# Estimates from a network trained on simulations

ML-r2SCAN+rVV10 predicts that C22H26MnBr6N6O2Si (P-1, No. 2) has a m_e* (DOS) of 6.0 m_e.
ML-r2SCAN+rVV10 predicts that C4H9NO4S (P1, No. 1) has a m_e* (DOS) of 2.27 m_e.
ML-DFT (r2SCAN) predicts that PdMg2F6 (P42/mnm, No. 136) has a m_e* (DOS) of 24.8 m_e.
ML-r2SCAN+rVV10 gives CsAl4Ga2Te8 (Pmn21) a m_e* (DOS) of 1.26 m_e.